Machine-learning estimates, not calculations

TiGa₃(001) [I4/mmm] deposited on MnIr(101) [P4/mmm] was studied in ML-r²SCAN+rVV10, where its work of separation equals 3.9 J/m².

I-4 Ni3P(101) on P-3c1 Mg4Nb2O9(0001) was studied in ML-r²SCAN+rVV10 (remark: this method failed a lab check: work of separation), where its work of separation equals 1.1 J/m².

Within ML-r²SCAN+rVV10, TiH₂(101) [I4/mmm] deposited on GeTe(111) [Fm3̄m] (remark: this method failed a lab check: work of separation) is found to have a work of separation of 0.9 J/m².

Within ML-r²SCAN+rVV10, Ir(100) [Fm3̄m] deposited on Ti(0001) [P6₃/mmc] is found to have a work of separation of 7.2 J/m².

Within ML-r²SCAN+rVV10, Pnma PdSi(101) on Pm-3m NdHg(110) is found to have a work of separation of 2.3 J/m².

Within ML-r²SCAN+rVV10, Cu₂ZnGeS₄(110) [I4̄2m] deposited on SnSb₂Te₄(0001) [R3̄m] is found to have a work of separation of 0.3 J/m².

Within ML-r²SCAN+rVV10, LaOCl(001) [P4/nmm] deposited on BiS₂(101̄) [C2/m] is found to have a work of separation of 0.4 J/m².

Within ML-r²SCAN+rVV10, NbIr₃(110) [Pm3̄m] deposited on LiZn(111) [Fd3̄m] is found to have a work of separation of 3.9 J/m².

Fm-3m Rh2P(110) on Fm-3m Ni(111) was studied in ML-r²SCAN+rVV10, where its work of separation equals 3.5 J/m².

Within ML-r²SCAN+rVV10, Nb₃Si₂(100) [P4/mbm] deposited on VB₂(101̄2) [P6/mmm] is found to have a work of separation of 4.2 J/m².

Ta₂N(0001) [P3̄1m] deposited on La₂O₃(0001) [P3̄m1] was studied in ML-r²SCAN+rVV10 (remark: this method failed a lab check: work of separation), where its work of separation equals 2.3 J/m².

Within ML-r²SCAN+rVV10, CoGa(110) [Pm3̄m] deposited on LaPt₂(100) [Fd3̄m] is found to have a work of separation of 2.8 J/m².

Within ML-r²SCAN+rVV10, I4/mmm In(101) on P213 PtAl(100) is found to have a work of separation of 1.9 J/m².

Within ML-r²SCAN+rVV10, Hf₃Te₂(001) [I4/mmm] deposited on Ba₂MgWO₆(100) [Fm3̄m] (remark: this method failed a lab check: work of separation) is found to have a work of separation of 0.4 J/m².

TaB₂(101̄2) [P6/mmm] deposited on CaSc₂O₄(001) [Pnma] was studied in ML-r²SCAN+rVV10 (remark: this method failed a lab check: work of separation), where its work of separation equals 1.9 J/m².

Within ML-r²SCAN+rVV10, P63/mmc Lu(0001) on Fd-3m YIr2(111) is found to have a work of separation of 3.9 J/m².

I-43d Cu15Si4(100) on Pm-3m MgAu(110) was studied in ML-r²SCAN+rVV10, where its work of separation equals 2.3 J/m².

Pd₃S(111) [Cmcm] deposited on TmIn₃(100) [Pm3̄m] was studied in ML-r²SCAN+rVV10, where its work of separation equals 3.1 J/m².

Ti₂AlN(0001) [P6₃/mmc] deposited on TaGe₂(101̄1) [P6₂22] was studied in ML-r²SCAN+rVV10, where its work of separation equals 4.1 J/m².

Ru₅Si₃(110) [Pbam] deposited on MgI₂(0001) [P3̄m1] was studied in ML-r²SCAN+rVV10 (remark: this method failed a lab check: work of separation), where its work of separation equals 0.5 J/m².

Within ML-r²SCAN+rVV10, Ni₃Sn₄(001) [C2/m] deposited on Co₂MnSn(111) [Fm3̄m] is found to have a work of separation of 3.4 J/m².

VTc(100) [Pm3̄m] deposited on NiB(010) [Cmcm] was studied in ML-r²SCAN+rVV10, where its work of separation equals 5.4 J/m².

Within ML-r²SCAN+rVV10, NbSb₂(101̄) [C2/m] deposited on Mo₅Si₃(110) [I4/mcm] is found to have a work of separation of 2.1 J/m².

Within ML-r²SCAN+rVV10, PbTi₃O₇(100) [P2₁/m] deposited on Ca₂Nb₂O₇(110) [Fd3̄m] is found to have a work of separation of 1.1 J/m².